Rough figures, taken from calculations and perturbed at random

At the approximate HSE06 hybrid DFT level, Cl on C's site next to Ti on Si's site in 4H-SiC (P63mc) shows a (2+/1+) CTL above the VBM of 2.32 eV.
According to approximate HSE06 hybrid DFT, V_O-Y_Zr in HfZrO₄ (Pc, No. 7) (an ordered alloy) has a (1+/0) CTL above the VBM of 4.04 eV.
According to approximate HSE06 hybrid DFT, V_Zr-V_O in ZrSiO₄ (I4₁/amd, No. 141) (remark: the host may rearrange around v_O–v_Zr(+2); v_O–v_Zr(+2) may not be converged) has a (2+/0) CTL above the VBM of 0.76 eV.
According to approximate HSE06 hybrid DFT, Hᵢ-Sr_La in rhombohedral LaAlO₃ (R-3c, No. 167) has a (1+/0) CTL above the VBM of 0.01 eV.
At the approximate HSE06 hybrid DFT level, Sr_Zr-Ge_Zr in monoclinic ZrO₂ (remark: the host may rearrange around Ge_Zr–Sr_Zr(0)) shows a (0/2-) CTL above the VBM of 1.34 eV.
At the approximate HSE06 hybrid DFT level, V_Se-In_Zn in zincblende ZnSe (F-43m, No. 216) shows a (3+/1+) CTL above the VBM of 0.67 eV.
At the approximate HSE06 hybrid DFT level, a Sr_La center in hexagonal La₂O₃ (remark: the host may rearrange around Sr_La(+1)) shows a (1+/0) CTL above the VBM of 0.63 eV.
According to approximate HSE06 hybrid DFT, V_In-F_O in c-In₂O₃ (remark: the host may rearrange around F_O–v_In(+1)) has a (1+/2-) CTL above the VBM of 1.91 eV.
At the approximate HSE06 hybrid DFT level, Zr_Al-Hf_Al in corundum (Al₂O₃) shows a (1-/2-) CTL above the VBM of 7.78 eV.
According to approximate HSE06 hybrid DFT, V_O-Ti_Hf in zircon-type HfSiO₄ has a (0/1-) CTL above the VBM of 4.13 eV.
At the approximate HSE06 hybrid DFT level, Coᵢ-Sn_Si in diamond cubic Si (remark: at or just beyond a band edge in HSE06) shows a (1+/0) CTL above the VBM of 1.14 eV.
According to approximate HSE06 hybrid DFT, Mg_B-Be_B in h-BN (remark: Be_B–Mg_B(+2) can rearrange into a lower defect; the host may rearrange around Be_B–Mg_B(+1)) has a (2+/1+) CTL above the VBM of 0.05 eV.
According to approximate HSE06 hybrid DFT, Ga on Zn's site next to a vacancy of O in InGaZnO4 (P2/m) (an ordered alloy) has a (3+/1+) CTL above the VBM of 2.23 eV.
At the approximate HSE06 hybrid DFT level, In on Hf's site next to S on O's site in monoclinic HfO2 (P21/c) (remark: In_Hf–S_O(+7) may not be converged; In_Hf–S_O(+5) can rearrange into a lower defect; In_Hf–S_O(+5) may not be converged; a level of In_Hf–S_O may be missing) shows a (7+/5+) CTL above the VBM of 0.57 eV.
According to approximate HSE06 hybrid DFT, Si_Ga-Cd_Ga in wurtzite GaN has a (1+/0) CTL above the VBM of 0.09 eV.
At the approximate HSE06 hybrid DFT level, Sn_C-Sn_C in cubic diamond (C) (remark: Sn_C–Sn_C(+2) may not be converged; Sn_C–Sn_C(+1) may not be converged) shows a (2+/1+) CTL above the VBM of 0.77 eV.
According to approximate HSE06 hybrid DFT, Y_Al-Be_Al in wurtzite AlN (remark: the host may rearrange around Be_Al–Y_Al(+1)) has a (1+/0) CTL above the VBM of 0.63 eV.
According to approximate HSE06 hybrid DFT, a V_O center in rocksalt MgO has a (1+/0) CTL above the VBM of 3.93 eV.
According to approximate HSE06 hybrid DFT, a N_O center in rutile SnO₂ (remark: N_O(+5) can rearrange into a lower defect; N_O(+5) may not be converged; N_O(+4) may not be converged; the host may rearrange around N_O(+4); the host may rearrange around N_O(+5)) has a (5+/4+) CTL above the VBM of 0.24 eV.
At the approximate HSE06 hybrid DFT level, Liᵢ-N_As in zincblende GaAs (F-43m, No. 216) (remark: the host may rearrange around N_As–Li_i(-1)) shows a (1+/1-) CTL above the VBM of 1.1 eV.
At the approximate HSE06 hybrid DFT level, N_O-Al_Sc in cubic Sc₂O₃ (Ia-3, No. 206) shows a (0/1-) CTL above the VBM of 2.52 eV.
According to approximate HSE06 hybrid DFT, interstitial H in zinc-blende InP (F-43m) has a (1+/1-) CTL above the VBM of 1.32 eV.
According to approximate HSE06 hybrid DFT, Mg on Si's site next to Mg on Si's site in α-quartz SiO2 (P3221) (remark: Mg_Si–Mg_Si(-3) may not be converged; Mg_Si–Mg_Si can rearrange into a lower defect) has a (2-/3-) CTL above the VBM of 4.61 eV.
According to approximate HSE06 hybrid DFT, Mo on W's site next to N on S's site in 2H-WS2 (P63/mmc) has a (0/1-) CTL above the VBM of 0.64 eV.